the junction between AlGaAs (50% Al) and aluminum phosphide, coherently strained to (001)-oriented AlAs0.25P0.75 was studied in ML-HSE06+SOC (remark: this method failed a lab check), where its conduction band offset of AlP with respect to Al0.5Ga0.5As equals -0.5 eV.